Estimates, from a fitted model

Columns: ML-estimated band gap [eV]; ML-estimated volume per atom [Å³ per atom]
zinc cadmium telluride Zn0.98Cd0.02Te: 2.3 28
Ba2GdIn0.9Cr0.1Se5: 2.1 29
P0.7V0.3BrO: 2.3 22
ScCuCa0.048Sn0.002O2: 3.9 12.9
FeHoMg6O15Ti3: 2.6 10.5
Sb0.4As0.6PIr: 0.9 17.0
CuGeK2S4: 2.4 25
SrLa2ZnO5: 4.7 14.6